These calculated values have been blurred a little, so none is exact.

With approximate r2SCAN+rVV10 with HSE06 band edges, the hole barrier from the lower sheet into the upper for the 2D heterostructure LaOCl/ZrS$_{2}$ (remark: this method failed a lab check: barrier for holes) is 1.6 eV.
The value we adopt for the approximate r2SCAN binding energy (positive if they attract) (Be_Ga(0) + Li_Ga(0) → Be_Ga–Li_Ga(0)) of the Be–Li complex (Be$_{Ga}$–Li$_{Ga}$) in wurtzite GaN (P6$_{3}$mc) (remark: the host may rearrange around Be_Ga–Li_Ga(0)) is about 0.39 eV.
The approximate HSE06 migration barrier (in all three dimensions) for vacancy-assisted diffusion of substitutional Te on As sites in zinc blende GaAs (F$\bar{4}$3m, +2 charge state) (remark: The guest and the vacancy have formal charges of one sign, so they may repel, and be kept together only by the definition; The lowest form's or the saddle's largest moves, in the smaller cell and then in HSE06, add up to over 0.8 Å, so HSE06's value is less sure) is 2.70 eV.
For Al substituting for Ge in plane 2 at the interface of amorphous Ti$_{0.33}$(Si,Ge)0.67 on Si$_{0.5}$Ge$_{0.5}$ (site 4, with 1 Ti, 3 Ge and 1 Si neighbors, sample 4), the segregation energy from the bulk at the approximate HSE06 + spin-orbit coupling level of theory is -1.16 eV.
For the ZnSe/Hg$_{0.5}$Zn$_{0.4375}$Cd$_{0.0625}$S interface on GaAs(001), the hole barrier from the first layer into the second expected from approximate HSE06 + spin-orbit coupling is 0.30 eV.
Property: binding energy (positive if they attract) (between neutral defects); system: the C–O complex (C$_{B}$–O$_{N}$) in hexagonal BN; approximate HSE06 value: 1.70 eV.
For F (interstitial) at the boundary between the GaP layer and the underlying Si(001) (sheet concentration of 1.69×10¹⁴ atoms/cm²), the segregation energy (from the interior of GaP) expected from approximate HSE06 is about -0.66 eV.
With exchange and correlation described by approximate r2SCAN (VASP, unrelaxed, k points: 2), the shift of the electron barrier for B for Si in plane 2 (site 1, with 4 Si as neighbours) at a contact of amorphous Ti0.50Si0.50 on Si, sample 14 is 0.0 eV.
The value we adopt for the approximate r2SCAN binding energy (positive if they attract) (Ti_Ga(+1) + O_i(0) → Ti_Ga–O_i(+1)) of the Ti–O complex (Ti$_{Ga}$–O$_{i}$) in beta-Ga$_{2}$O$_{3}$ is about 0.03 eV.
The approximate r2SCAN+rVV10 with HSE06 band edges number for the hole barrier from the lower sheet into the upper of the 2D heterostructure MoSSe/PdSe$_{2}$ (remark: this method failed a lab check: barrier for holes) is about -0.3 eV.
